Surrogate-model predictions

When one F atom in place of a host O atom and one Br atom in place of a host O atom on neighbouring sites in monoclinic HfO2 is calculated with ML-estimated HSE06 (remark: shallow levels aren't counted), the +4/+2 level, VBM-referenced is 0.54 eV.